β-AlIn₀.₂₅Ga₀.₇₅O₃–β-Al₁.₅In₀.₂₅Ga₀.₂₅O₃ heterointerface, coherently strained to (−201)-oriented β-Ga₂O₃ / an ML model of a dielectric-dependent hybrid + spin-orbit coupling (remark: this method failed a lab check) / conduction band lineup (second layer measured from the first layer): 0.38 eV
β-(Al₀.₃₇₅Ga₀.₆₂₅)₂O₃–β-(Al₀.₆₂₅Ga₀.₃₇₅)₂O₃ heterointerface, coherently strained to (001)-oriented β-Al₁.₅Ga₀.₅O₃ / an ML model of a dielectric-dependent hybrid + spin-orbit coupling (remark: this method failed a lab check) / conduction band lineup (second layer measured from the first layer): 0.53 eV
β-(Al₀.₃₇₅Ga₀.₆₂₅)₂O₃–β-Al₀.₇₅In₀.₂₅GaO₃ heterointerface, coherently strained to (−201)-oriented β-Al₀.₅Ga₁.₅O₃ / an ML model of a dielectric-dependent hybrid + spin-orbit coupling (remark: this method failed a lab check) / conduction band lineup (second layer measured from the first layer): -0.09 eV
β-Al₀.₅In₀.₂₅Ga₁.₂₅O₃–β-(Al₀.₂₅Ga₀.₇₅)₂O₃ heterointerface, coherently strained to (001)-oriented β-Al₁.₂₅In₀.₂₅Ga₀.₅O₃ / an ML model of a dielectric-dependent hybrid + spin-orbit coupling (remark: this method failed a lab check) / conduction band lineup (second layer measured from the first layer): 0.23 eV